A fitted model's guesses for possibly hypothetical materials (not calculations)

Task: estimate the ML-r2SCAN+rVV10 result for AsPO5 in P2_12_12_1, no. 19.
Answer: estimated min. direct gap 3.32 eV

Q: What does ML-r²SCAN give for Pt2Au3Zn8 in C2/m, no. 12?
A: The estimated electronic band gap E_g with SOC included is 0.00 eV.

Task: estimate the ML-r2SCAN with HSE06 band edges result for SiGe(110) with a Nb2AlC overlayer (remark: this method failed a lab check).
Answer: E_F − E_v at the interface 0.52 eV

Task: estimate the ML-r²SCAN result for Sc2NiMn3As4 in P-4m2, no. 115.
Answer: interband part of Im ε(ω) at a photon energy of 5 eV 8.7